Surrogate-model predictions

Q: What does ML-estimated r²SCAN+rVV10 give for orthorhombic SnS (100) covered by orthorhombic Cu2HgSiSe4 (010)?
A: The work of interfacial separation is 0.31 J/m2.

Task: estimate the ML-estimated r²SCAN+rVV10 result for rhombohedral KDyS2 (10-14) covered by hexagonal NbSi2 (0001) (remark: this method failed a lab check: work of separation).
Answer: work of interfacial separation 0.93 J/m2

Q: What does ML-estimated r²SCAN+rVV10 give for orthorhombic CoGe2 (201) covered by tetragonal TiH2 (112)?
A: The work of interfacial separation is 2.09 J/m2.

Task: estimate the ML-estimated r²SCAN+rVV10 result for orthorhombic Ga (001) covered by trigonal Co2AlSi2 (01-11).
Answer: work of interfacial separation 1.86 J/m2

Task: estimate the ML-estimated r²SCAN+rVV10 result for Fm-3m ScS(100) on P-421m AgYTe2(100) (remark: this method failed a lab check: work of separation).
Answer: work of interfacial separation 0.4 J/m2

Q: What does ML-estimated r²SCAN+rVV10 give for hexagonal MgB2 (10-10) covered by orthorhombic WP2 (111)?
A: The work of interfacial separation is 3.02 J/m2.

Task: estimate the ML-estimated r²SCAN+rVV10 result for orthorhombic Cs2Se3 (110) covered by trigonal PbSb2O6 (10-11).
Answer: work of interfacial separation 0.6 J/m2

Task: estimate the ML-estimated r²SCAN+rVV10 result for hexagonal LaZn5 (11-21) covered by cubic MgAu (110).
Answer: work of interfacial separation 1.97 J/m2

Task: estimate the ML-estimated r²SCAN+rVV10 result for hexagonal ThNi2 (10-11) covered by tetragonal CuAl2 (211).
Answer: work of interfacial separation 3.02 J/m2

Task: estimate the ML-estimated r²SCAN+rVV10 result for orthorhombic BeAl2O4 (100) covered by rhombohedral Sb (0001) (remark: this method failed a lab check: work of separation).
Answer: work of interfacial separation 0.51 J/m2

Q: What does ML-estimated r²SCAN+rVV10 give for tetragonal LuVO4 (110) covered by tetragonal CoF2 (100)?
A: The work of interfacial separation is 1.17 J/m2.

Task: estimate the ML-estimated r²SCAN+rVV10 result for rhombohedral Zr3O (11-23) covered by cubic Al (100).
Answer: work of interfacial separation 3.04 J/m2